## Ca2ZnAsP [Cmc21]
ML-r2SCAN+rVV10 and r2SCAN results
electron polaron effective mass: 0.41 mₑ

## strontium lutetium oxide SrLu$_2$O$_4$ [Pnma]
ML-r²SCAN results
electron polaron effective mass: 1.14 mₑ

## Na$_2$Al$_2$TeS$_3$ [C2]
ML-r²SCAN results
electron polaron effective mass: 0.43 mₑ

## CrVBO₅ [C2/c, monoclinic]
ML-r²SCAN results
electron polaron effective mass: 2.77 mₑ

## Tl3AlGeO5 [P2]
ML-r²SCAN results
electron polaron effective mass: 0.96 mₑ

## calcium aluminum phosphide Ca$_3$AlP$_3$ [P2$_1$]
ML-r2SCAN+rVV10 and r2SCAN results
electron polaron effective mass: 0.74 mₑ

## AgGd$_5$O$_4$S$_4$ [P$\bar{4}$2m]
ML-r2SCAN+rVV10 and r2SCAN results
electron polaron effective mass: 1.47 mₑ

## VWReSe$_3$S$_3$ [P6$_3$]
ML-r2SCAN+rVV10 and r2SCAN results
electron polaron effective mass: 0.80 mₑ

## ZnY2TiO6 [R3]
ML-r²SCAN results
electron polaron effective mass: 12.9 mₑ

## La₃MnO₆S₃W [P6₃/m]
ML-r²SCAN results
electron polaron effective mass: 5.2 mₑ

## AcAl₃GaPS₁₀ [Pnma]
ML-r2SCAN+rVV10 and r2SCAN results
electron polaron effective mass: 2.13 mₑ

## RbNaAc2Dy2Ge2O11 [R-3m]
ML-r²SCAN results
electron polaron effective mass: 0.67 mₑ

## holmium yttrium scandium oxide HoY$_3$Sc$_4$O$_{12}$ [Pm]
ML-r²SCAN results
electron polaron effective mass: 6.4 mₑ

## Nd$_5$As$_2$O$_{10}$Br [C2/m]
ML-r²SCAN results
electron polaron effective mass: 1.75 mₑ

## LiBe$_2$BO$_4$ [P2$_1$2$_1$2]
ML-r²SCAN results
electron polaron effective mass: 0.81 mₑ

## cadmium beryllium sulfide CdBeS$_2$ [Immm]
ML-r²SCAN results
electron polaron effective mass: 0.344 mₑ

## barium yttrium oxide Ba$_3$Y$_4$O$_9$ [R3]
ML-r²SCAN results
electron polaron effective mass: 1.13 mₑ

## Li$_3$AlGeO$_5$ [Pna2$_1$]
ML-r²SCAN results
electron polaron effective mass: 0.70 mₑ

## SrCu2Se2 [Fddd]
ML-r²SCAN results
electron polaron effective mass: 0.173 mₑ

## sodium zinc chloride Na$_2$ZnCl$_4$ [Pbam]
ML-r²SCAN results
electron polaron effective mass: 0.93 mₑ

## barium silver zinc oxide BaAgZnO$_3$ [P2$_1$/c]
ML-r²SCAN results
electron polaron effective mass: 2.13 mₑ

## KGdSiO4 [P21]
ML-r2SCAN+rVV10 and r2SCAN results
electron polaron effective mass: 13.3 mₑ

## Mg4Fe6TeSe11O [P-4m2]
ML-r2SCAN+rVV10 and r2SCAN results
electron polaron effective mass: 1.18 mₑ

## GaAlTeO6 [P-31c]
ML-r²SCAN results
electron polaron effective mass: 0.41 mₑ

## lithium magnesium bromide Li$_2$MgBr$_4$ [Pbam]
ML-r²SCAN results
electron polaron effective mass: 0.61 mₑ

## thallium iodide Tl$_2$I$_3$ [C2/m]
ML-r2SCAN+rVV10 and r2SCAN results
electron polaron effective mass: 1.14 mₑ

## Lu2Hf2O7 [Fd-3m]
ML-r²SCAN results
electron polaron effective mass: 0.96 mₑ

## Cs₂CuTeO₄ [P6₃/mmc, hexagonal]
ML-r²SCAN results
electron polaron effective mass: 8.7 mₑ

## scandium silver tin sulfide ScAgSnS$_4$ [Imma]
ML-r²SCAN results
electron polaron effective mass: 0.194 mₑ

## HfH$_2$S [R3m]
ML-r2SCAN+rVV10 and r2SCAN results
electron polaron effective mass: 0.42 mₑ

## K$_3$Na$_6$Al$_3$As$_2$N$_4$ [P2$_1$/c]
ML-r²SCAN results
electron polaron effective mass: 0.352 mₑ

## RbCdPO$_4$ [P2$_1$]
ML-r²SCAN results
electron polaron effective mass: 1.17 mₑ